Formula, Symmetry, Case, Theory, Result
tetragonal CaFeO2, I4_1/amd, at 300 kelvin, ML-r2SCAN+U, lattice thermal conductivity without isotope scattering 7.8 W/(m·K)
orthorhombic Co2SnO4F2, Pnma, -, ML-r²SCAN, "directionally averaged lattice thermal conductivity κ_l at 300 K for a monoisotopic composition (Peierls–Boltzmann equation, r2SCAN) 11.9 W/(m·K)"
hexagonal Sc2Te2Se, P6_3/mmc, -, ML-r2SCAN+rVV10, "directionally averaged lattice thermal conductivity κ_l at 300 K for a monoisotopic composition (Peierls–Boltzmann equation, r2SCAN) 4.9 W/(m·K)"
cubic In3AlP4, P-43m, at 300 kelvin, ML-r²SCAN, lattice thermal conductivity without isotope scattering 37 W/(m·K)